Rough figures, taken from calculations and perturbed at random.

For a Fe2B(101) [I4/mcm]/Rb2HgO2(001) [I4/mmm] stack (remark: this method failed a lab check: work of separation), the approximate r²SCAN+rVV10 work of interfacial separation is about 0.93 J/m2.
In the approximate DFT-r2SCAN description of a N–N defect pair (N_O–N_O) in rhombohedral perovskite LaAlO3, the (4+/3+) transition level above the valence band is 0.28 eV.
The approximate DFT-r2SCAN data give the relative energy when substituting for Si in the first Si0.75Ge0.25 atomic layer (main interface site = 0) for substitutional Ga on Ge or Si sites at the Si0.75Ge0.25/Si(001) interface (2D concentration of 1.69×10¹⁴ atoms per cm²) (remark: the alloy is an ordered stand-in) as about 0.1 eV.
Our approximate r²SCAN+rVV10 estimate of the unrelaxed interfacial cleavage energy for BiOCl monolayer on a TaSe2 electrode is 0.30 J/m2.
Next is a Lu–N defect pair (Lu_Hf–N_O) in monoclinic HfO2 (P21/c), where approximate DFT-HSE06 puts the metastable (0/−) acceptor level below the conduction band at 3.19 eV.
Going by approximate DFT-r2SCAN, the impurity segregation energy (interface minus bulk In0.5Al0.5P) for Te replacing P at the interface between In0.5Al0.5P and the In0.5Ga0.5P(001) substrate (2D concentration of 0.78×10¹⁴ atoms per cm²) should be about -0.14 eV.
Q: What is the approximate DFT-r2SCAN grain-boundary segregation free energy ΔG_seg for platinum in gold at 850 K? A: about -0.05 eV.
The short answer is that the approximate DFT-HSE06 3D migration barrier for migration of the In interstitial in ZnTe (1+ charge state) (remark: The lowest form's or the saddle's largest moves, in the smaller cell and then in HSE06, add up to over 0.8 Å, so HSE06's value is less sure) is about 1.1 eV.
What does approximate DFT-HSE06 give for the interfacial segregation energy (Si bulk reference) of Be in place of Ge or Si at the interface of Si0.5Ge0.5 on Si(001) (1.69×10¹⁴ per cm²) (remark: the alloy is an ordered stand-in)? -0.6 eV.
For CaGeN2(001) [I-42d] on top of InGaP2(001) [P-4m2] [zincblende (100)], the conduction band lineup (CaGeN2 measured from InGaP2) at the approximate r²SCAN+rVV10 with HSE06 band edges level of theory is 0.6 eV.
For a vacancy of Hf next to interstitial H in HfZrO4 (Pc, an ordered alloy) (remark: the host may rearrange around v_Hf–H_i(+1); v_Hf(0) can rearrange into a lower defect; the host may rearrange around v_Hf(0); v_Hf can rearrange into a lower defect), we find the approximate DFT-r2SCAN E_bind ((V_Hf-H_i)^+ formed from V_Hf^0 + H_i^+, > 0 is attractive) to be 1.51 eV.
